Surrogate-model predictions

ML-estimated HSE run on β-Ga2O3, P_O–Co_i (remark: shallow levels aren't counted) finished: (+/0) donor level above the valence band = 2.92 eV
estimated HSE run on diamond cubic Si (Fd-3m), Ag on Si's site next to B on Si's site (remark: shallow levels aren't counted) finished: (0/-) acceptor level above the valence band = 0.54 eV
ML-HSE run on α-quartz SiO2 (P3221), Be on Si's site next to interstitial F (remark: shallow levels aren't counted) finished: (+/0) donor level above the valence band = 0.74 eV
ML-HSE run on monoclinic HfO2 (P21/c, no. 14), B_Hf–Ca_Hf (remark: shallow levels aren't counted) finished: (0/-) acceptor level above the valence band = 0.93 eV